# Predictions of a model fitted to DFT for possibly hypothetical materials (not simulated directly)

| crystal | functional | remark | estimated Tauc gap [eV] |
|---|---|---|---|
| amorphous La₀.₄₉Ti₀.₂₆Y₀.₁₄Mg₀.₁₁Ox | ML-r²SCAN with HSE06's shift | a learned potential made the glass; this method failed a lab check | 4.68 |